Estimated by a model fitted to DFT

ML-hybrid DFT (HSE06) predicts that the La-Nb pair (La_{Ga}–Nb_{Ga}) in InGaZnO4 (space group P2/m) (alloy in an ordered configuration) has a pair binding energy (La_{Ga} (q = 0) + Nb_{Ga} (q = +2) → (La_{Ga}–Nb_{Ga}) (q = +2), energy released on pairing) of 0.23 eV.
estimated DFT (r2SCAN) predicts that migration of the La_{C}–V_{C} pair in 3C-SiC (-2 charge state) has a migration barrier of 4.8 eV.
estimated DFT (r2SCAN) predicts that Cu migration by the interstitial mechanism in YF3 (space group Pnma) (orthorhombic, charge +1) has a migration barrier of 0.91 eV.
surrogate hybrid DFT (HSE06) predicts that a vacancy of N next to interstitial O in beta-Si3N4 (space group P63/m) has a pair binding energy (p-type limit, E_F = E_v, energy released on pairing) of 1.93 eV.
ML-estimated hybrid DFT (HSE06) gives the Si-Mn pair (Si_{La}–Mn_{i}) in hexagonal La2O3 (space group P-3m1) (remark: shallow levels aren't counted) a (5+/4+) transition level above the valence band of 1.33 eV.
surrogate DFT (r2SCAN) gives diffusion of interstitial Ta in CdTe (+3 charge state) a migration barrier of 1.09 eV.
surrogate hybrid DFT (HSE06) gives the Pd-Mn pair (Pd_{Si}–Mn_{i}) in Si (remark: shallow levels aren't counted) a (2+/+) double donor level above the valence band of 0.04 eV.
estimated hybrid DFT (HSE06) predicts that the Al-C pair (Al_{Cu}–C_{O}) in cuprite Cu2O (remark: shallow levels aren't counted) has a (+/0) donor level above the valence band of 0.75 eV.
ML-predicted hybrid DFT (HSE06) gives As on Si's site next to interstitial C in alpha-quartz SiO2 (space group P3221) (remark: shallow levels aren't counted) a (0/−) acceptor level above the valence band of 4.82 eV.
ML-predicted hybrid DFT (HSE06) gives the Mg-W pair (Mg_{Zr}–W_{Zr}) in monoclinic ZrO2 (space group P21/c) a pair binding energy (Mg_{Zr} (q = -2) + W_{Zr} (q = +2) → (Mg_{Zr}–W_{Zr}) (q = 0), energy released on pairing) of 1.09 eV.
ML-estimated hybrid DFT (HSE06) gives the Ag-Cu pair (Ag_{Ga}–Cu_{i}) in GaSb (remark: shallow levels aren't counted) a (0/−) acceptor level above the valence band of 0.11 eV.
ML-predicted DFT (r2SCAN) predicts that migration of the Sb_{Mg}–V_{Mg} pair in MgO (+1 charge state) has a migration barrier of 3.35 eV.